Predictions of a model fitted to DFT for possibly hypothetical materials (not calculations):

Sr2As2O7 (C2/m), at 300 K / ML-r²SCAN / frequency below which heat is carried (50%): 50.6 cm-1
Nb₄VPd₅ (P4/mmm) / ML-r²SCAN / resistivity times mean free path along best axis: 8.7 ×10⁻¹⁶ Ω m²
GdAgGe (P-62m) / ML-r²SCAN / largest atomic moment: 7.2 μB
orthorhombic perovskite neodymium indium oxide / ML-r²SCAN / hole polaron binding: 209 meV
Rb₂TiAs₂ (Ibam) / ML-r²SCAN / estimated least direct gap: 0.67 eV
LaCuOTe (P4/nmm) / ML-r²SCAN / Debye temperature of the mean phonon frequency: 321 K
YAgSi₃ (P2₁/m) / ML-r²SCAN / interband ε2 (5 eV): 8.5
CaFeMn2O8 (P-1) / ML-r²SCAN+U / lead of parallel spins over the best other order: -13 meV per magnetic atom